Values estimated by a neural network for possibly hypothetical materials (not first-principles results):

At the ML-r2SCAN meta-GGA level, amorphous Sb27Sn10Se63 (remark: a learned potential made the glass) shows a static relative permittivity of 28.

At the ML-r2SCAN meta-GGA level, amorphous La56Al29Ti15 oxide (remark: a learned potential made the glass) shows a static relative permittivity of 20.